Provenance: each value below was estimated by a machine-learned model emulating the named method, and none was calculated or measured. Some random noise has been added.

The estimated DFT-r2SCAN segregation energy (minimum dopant energy over interface sites minus its energy within the semiconductor) for an interstitial vanadium atom placed at the LaRh3-on-Si(111) interface (remark: an idealized interface) is about -2.6 eV.
[estimated DFT-r2SCAN] The dopant segregation energy for an interstitial tungsten atom at the Yb/Si(001) interface (remark: an idealized interface) is -0.9 eV.
In this work, the segregation energy (minimum dopant energy over interface sites minus its energy within the semiconductor) for the aluminum interstitial at the junction of Mg and Ge(001) (remark: an idealized interface) at the estimated DFT-r2SCAN level is -2.1 eV.
Density functional theory with estimated DFT-r2SCAN puts the segregation energy (best interface site versus semiconductor bulk, negative values favour pile-up) for an extra oxygen atom between lattice sites at the interface of a-Ti0.8Zr0.2O2 on Ge(001) (remark: an idealized interface; a learned potential made the glass) at -1.4 eV.
Based on estimated DFT-r2SCAN, the interfacial dopant segregation energy for an interstitial titanium atom at the interface of CoSi2 on Ge(110) (remark: an idealized interface) is estimated at -3.79 eV.
Our estimated DFT-r2SCAN estimate of the best-site segregation energy (interface minus semiconductor interior) for one tin atom in place of a host Si atom at the Sc (hcp)/Si(001) interface (remark: an idealized interface) is about -0.7 eV.
Entry for gallium on a host lattice site at the junction of Y2Au and Si(110) (remark: an idealized interface): estimated DFT-r2SCAN minimum segregation energy (interface minus semiconductor interior, at the most favourable site) = -0.7 eV.
If you need the segregation energy per atom (most stable interface position minus a position inside the semiconductor) for a single chromium interstitial at the NbC/Si(001) interface (remark: an idealized interface), estimated DFT-r2SCAN gives -2.4 eV.
For the segregation energy per atom (most stable interface position minus a position inside the semiconductor) of tin occupying one Si site sitting between the Sn (white tin) film and the Si(111) surface (remark: an idealized interface), estimated DFT-r2SCAN yields -0.3 eV.
For a system consisting of selenium occupying one Ge site placed at the Ag (fcc)-on-Ge(110) interface (remark: an idealized interface), the estimated DFT-r2SCAN dopant segregation energy (positive if the dopant prefers the semiconductor interior to every interface site) is -2.1 eV.
The segregation energy per atom (most stable interface position minus a position inside the semiconductor) for the La5Si3 (relaxed from COD 1531377)/Si(001) heterointerface hosting the zinc interstitial (remark: an idealized interface), according to estimated DFT-r2SCAN, is about -2.0 eV.
Within the estimated DFT-r2SCAN approximation, the segregation energy (energy change on moving the dopant from inside the semiconductor to its most stable interface site) for a substitutional tin atom placed at the TiPt8-on-Si(110) interface (remark: an idealized interface) takes the value -0.36 eV.
The estimated DFT-r2SCAN result for the bulk-to-interface transfer energy (dopant energy at the best interface site minus that in the semiconductor) of one sulfur atom in place of a host Si atom where Nb meets Si(001) (remark: an idealized interface) is about -2.1 eV.
What does estimated DFT-r2SCAN give for the interfacial segregation energy of arsenic on the Si sublattice at the boundary between Si(001) and a film of TaC (remark: an idealized interface)? -1.09 eV.
Method: estimated DFT-r2SCAN; property: interface segregation energy (referenced to the dopant inside the semiconductor, negative if the best interface site attracts it); structure: carbon on a host lattice site sitting between the Rh2Si film and the Si(111) surface (remark: an idealized interface); value: -0.9 eV.
Estimated DFT-r2SCAN predicts the segregation energy per atom (most stable interface position minus a position inside the semiconductor) for an interface between Pt2Ge (Fe2P type) and Ge(001) containing a single tungsten interstitial (remark: an idealized interface) to be -2.6 eV.
Question: For a single chlorine interstitial at the Si(111) face beneath a layer of TaCr2 (remark: an idealized interface), what is the interfacial dopant segregation energy in estimated DFT-r2SCAN? Answer: about -2.25 eV.
In estimated DFT-r2SCAN, the segregation energy (energy change on moving the dopant from inside the semiconductor to its most stable interface site) associated with iron at an interstitial site sitting between the a-Al2Hf2O7 film and the Si(001) surface (remark: an idealized interface; a learned potential made the glass) is -0.4 eV.
